{"formula": "tetragonal ordered NbW0.2Mo0.8", "sg": "P4/mmm", "case": "(102) surface", "xc": "ML-RPBE", "adsorption energy of H by RPBE [eV]": -0.78}
{"formula": "NdBe7B17O34", "sg": "P1", "case": "(2-15) surface", "xc": "ML-DFT-PBEsol", "surface energy [J/m²]": 1.00}
{"formula": "orthorhombic CaO2Zn", "sg": "Pmc21", "case": "calcium vacancy hopping, ion charge: 2, path: the easiest", "xc": "ML-r2SCAN on a learned potential's paths", "migration barrier [eV]": 0.87}
{"formula": "Hf5Zr5S8", "sg": "I4/m", "case": "neutral S vacancy, S-rich", "xc": "ML-r2SCAN+rVV10", "defect formation energy [eV]": 3.99}
{"formula": "LaScO3/SrSnO3 on SrTiO3(001)", "xc": "an ML model of a dielectric-dependent hybrid + spin-orbit coupling", "remark": "this method failed a lab check", "hole barrier from the first layer into the second [eV]": 0.83}
{"formula": "interface of ZnxCd1−xSe (x = 0.3125) with Al0.8125Ga0.1875As0.4375Sb0.5625 on a (001) InP substrate", "xc": "ML-HSE06 + spin-orbit coupling", "remark": "this method failed a lab check", "hole barrier from the first layer into the second [eV]": -1.03}
{"formula": "tetragonal ordered Mg0.8Zn0.2O", "sg": "I-42d", "case": "single Mg ↔ Zn site swap, charge: 0", "xc": "ML-DFT (r2SCAN)", "energy to exchange two nearby atoms [eV]": -0.03}
{"formula": "orthorhombic Fe13N3", "sg": "Pmn21", "xc": "ML-DFT (r2SCAN)", "mean linear thermal expansion at 300 K [ppm/K]": 10.6}